ML-DFT (r2SCAN) predicts that CsHfF5 [Cmce] has an electronic part of the polarisability (α$_{el}$) of 8.3 Å³ per formula unit.
ML-r2SCAN+U and HSE06 gives VSiF8 [Pmna] an electronic part of the polarisability (α$_{el}$) of 7.8 Å³ per formula unit.